Q: What does ML-HSE06 with spin–orbit coupling give for InxGa1−xAs (x = 0.75)/gallium antimonide on a (110) InAs substrate (remark: this method failed a lab check)?
A: The valence band step from GaSb to In0.75Ga0.25As is -0.56 eV.

Task: estimate the ML-HSE06 with spin–orbit coupling result for gallium arsenide/GaAs1−xPx (x = 0.5625) on a (001) InP substrate (remark: this method failed a lab check).
Answer: valence band step from GaAs0.4375P0.5625 to GaAs 0.11 eV